Neural-network predictions for known or invented materials (not first-principles results).

LaAc(BO3)2 [C2/m]; ML-r2SCAN meta-GGA; predicted hydrostatic deformation potential of the lowest direct gap (dE/d ln V): -5.17 eV
AgCd4Cl10 [R-3m]; ML-r2SCAN meta-GGA; predicted hydrostatic deformation potential of the lowest direct gap (dE/d ln V): 0.73 eV
KO7SbZn4 [P6_3mc]; ML-r2SCAN meta-GGA; predicted hydrostatic deformation potential of the lowest direct gap (dE/d ln V): -5.16 eV
Ag3As2GaO8 [C2/m]; ML-r2SCAN meta-GGA; predicted hydrostatic deformation potential of the lowest direct gap (dE/d ln V): -1.26 eV
FeO8RbW2 [P2/c]; ML-r2SCAN+U; predicted hydrostatic deformation potential of the lowest direct gap (dE/d ln V): -0.59 eV
AsLaSe3 [P2_1/m]; ML-r2SCAN+rVV10; predicted hydrostatic deformation potential of the lowest direct gap (dE/d ln V): -0.49 eV
Sr2Ni(PO4)2 [P21/c]; ML-r2SCAN+U; predicted hydrostatic deformation potential of the lowest direct gap (dE/d ln V): -1.40 eV
Sr5(BO3)3Br [C2221]; ML-r2SCAN meta-GGA; predicted hydrostatic deformation potential of the lowest direct gap (dE/d ln V): -4.69 eV